Estimates for ideal, clean interfaces

Calculations on monoclinic MnPS3(001) on a cubic SrS(100) substrate with ML-r²SCAN+rVV10 yield a work of separation W_sep of 0.32 J m⁻². Calculations on cubic CuI(110) on a rhombohedral KPrS2(10-14) substrate with ML-r²SCAN+rVV10 yield a work of separation W_sep of 0.44 J m⁻².